Neural-network predictions for possibly hypothetical materials (not simulated directly):

B3H8NNaTe6S [P21/c]
functional: ML-r2SCAN with spin–orbit coupling
spin-splitting parameter α of the valence band: 0.0000 eV Å

LaAlSi6N10 [P3m1]
functional: ML-r2SCAN with spin–orbit coupling
spin-splitting parameter α of the valence band: 0.0625 eV Å

LiInSnTe3 [P21/m]
functional: ML-r2SCAN with spin–orbit coupling
spin-splitting parameter α of the valence band: 0.0000 eV Å

CsAg(NO3)2 [P21/c]
functional: ML-r2SCAN with spin–orbit coupling
spin-splitting parameter α of the valence band: 0.0000 eV Å

HBaUN3 [P21/m]
functional: ML-r2SCAN with spin–orbit coupling
spin-splitting parameter α of the valence band: 0.0000 eV Å

LiNa2GaI4 [P-1]
functional: ML-r2SCAN with spin–orbit coupling
spin-splitting parameter α of the valence band: 0.0000 eV Å

LaIrGeO6 [P312]
functional: ML-r2SCAN with spin–orbit coupling
spin-splitting parameter α of the valence band: 0.3323 eV Å

Rb2GeTe4 [Pnma]
functional: ML-r2SCAN with spin–orbit coupling
spin-splitting parameter α of the valence band: 0.0000 eV Å